Properties predicted by machine learning for real and hypothetical materials (not calculations).

1. monoclinic MgBa₃Hf₂C₆ (C2/m): ML-DFT-r2SCAN reflectance (dip in reflectance) 24.1 %